{"formula": "SiTe2", "sg": "I-42d", "case": "(101) surface", "xc": "ML-r²SCAN", "valence band maximum below the vacuum level [eV]": 5.42}
{"formula": "ruthenium", "sg": "P63/mmc, #194", "case": "silver dissolved at low concentration", "xc": "ML-r²SCAN", "enthalpy of dissolution of the solute from its elemental form [eV]": 2.03}
{"formula": "film of WRh3 on InAlP2 (110)", "xc": "ML-r²SCAN with HSE06 band edges", "remark": "this method failed a lab check", "n-type SBH [eV]": 1.10}
{"formula": "InBi on AlGaN2(10-10)", "xc": "ML-r²SCAN with HSE06 band edges", "remark": "this method failed a lab check", "n-type SBH [eV]": 1.92}
{"formula": "FeTlI3", "sg": "Pnma, #62", "xc": "ML-HSE", "high-frequency dielectric constant ε∞": 5.67}
{"formula": "Ga7Sc10Lu7C2", "sg": "P1, #1", "xc": "ML-r²SCAN", "enthalpy of formation [eV/atom]": -0.58}
{"formula": "AlGaP2", "sg": "I-42d, #122", "case": "pair of Al_Ga and Ga_Al antisite defects, charge: 0", "xc": "ML-r²SCAN", "energy required to interchange two atoms on nearby lattice sites [eV]": 0.05}
{"formula": "interface between crystalline W3Ru and a-SiO2", "xc": "ML-r²SCAN", "remark": "a learned potential made the glass", "unrelaxed work of adhesion [J/m2]": 1.66}
{"formula": "Ca6Zn2Co2Cu2O13", "sg": "P-1", "xc": "ML-HSE", "high-frequency dielectric constant ε∞": 4.42}
{"formula": "Ni4La3O12", "sg": "R-3c, #167", "case": "neutral O vacancy, μ_O at the O-rich limit", "xc": "ML-r²SCAN", "ΔEf [eV]": 0.48}
{"formula": "film of TiCu2Al on O-terminated diamond (100)", "xc": "ML-r²SCAN", "energy per unit interface area [J/m2]": -4.33}
{"formula": "Ir3W2B5", "sg": "Imm2, #44", "xc": "ML-r²SCAN", "predicted band gap [eV]": 0.00}
{"formula": "P63mc ZnS(10-10) [4H polytype] on Pnma TaVO5(101)", "xc": "ML-r²SCAN+rVV10 with HSE06 band edges", "valence-band edge of ZnS above that of TaVO5 [eV]": 2.33}
{"formula": "AgTmTe2(11-20) surface", "sg": "P3m1, #156", "xc": "ML-r²SCAN+rVV10", "E_surf [J/m2]": 0.53}
{"formula": "Im-3m Cs(110) on Cmcm InVO4(011)", "xc": "ML-r²SCAN+rVV10 with HSE06 band edges", "remark": "this method failed a lab check", "n-type SBH [eV]": 0.65}
{"formula": "Sn2BaS3", "sg": "P-3m1, #164", "xc": "ML-r²SCAN+rVV10", "hole effective mass [mₑ]": 0.305}
{"formula": "baghdadite (ZrCa3Si2O9)", "case": "vanadium at the Zr position", "xc": "ML-r²SCAN with HSE06 band edges", "remark": "further charges may be stable", "(0/+1) donor level above the valence band [eV]": 2.24}
{"formula": "non-crystalline Ge–As–Te (8 at.% Ge, 13 at.% As and 79 at.% Te)", "xc": "ML-r²SCAN+D3", "remark": "a learned potential made the glass", "form. energy [eV/atom]": 0.11}
{"formula": "C12H10CoN4O6V2", "sg": "P-1", "xc": "ML-r²SCAN+rVV10", "hole effective mass [mₑ]": 17.4}
{"formula": "FeMoGe", "sg": "F-43m, #216", "xc": "ML-r²SCAN", "remark": "without LO-TO splitting", "ω_max(Γ) [cm⁻¹]": 294}
{"formula": "CuK4RbAs2(10-12) surface", "sg": "P63/mmc, #194", "case": "from the bulk band edges", "xc": "ML-HSE", "valence band maximum below the vacuum level [eV]": 2.17}
{"formula": "non-crystalline SrSiYOx (Sr:Si:Y = 65:19:16)", "xc": "an ML model of a learned potential", "density [g/cm3]": 4.23}
{"formula": "interface between largely disordered Mg and a-Al2O3", "xc": "ML-r²SCAN", "remark": "a learned potential made the glass; this method failed a lab check", "effective work function [eV]": 3.30}
{"formula": "non-crystalline HfLaSiBaOx (Hf:La:Si:Ba = 56:24:11:9)", "xc": "ML-r²SCAN with HSE06's shift", "remark": "a learned potential made the glass; this method failed a lab check", "predicted Tauc optical gap [eV]": 5.60}